Machine-learning estimates, not calculations

[estimated HSE06] polar orthorhombic HfO2, F substituting for O next to Ni at a Hf site: fixed-charge binding energy (q = +1) = 0.37 eV